| Crystal | Symmetry | Case | Functional | Remark | Result |
|---|---|---|---|---|---|
| tetragonal AuMgYSi2 | #119 | - | ML-r2SCAN meta-GGA | - | modulus of rigidity (G) 48.3 GPa |
| junction between Al0.375Ga0.625As0.25Sb0.75 and Hg0.3125Cd0.625Mg0.0625Te, (001) orientation, at the in-plane lattice constant of In0.875Al0.125As | - | - | ML-HSE06 + SOC | this method failed a lab check | VBO (Al0.375Ga0.625As0.25Sb0.75 − Hg0.3125Cd0.625Mg0.0625Te) 0.04 eV |
| Ti | P63/mmc | dilute Ag solute | ML-r2SCAN meta-GGA | - | heat of solution with respect to the pure elemental solute 0.43 eV |
| orthorhombic Cu4BiO3 | #40 | - | ML-r2SCAN+rVV10 | - | intraband plasma frequency 2.11 eV |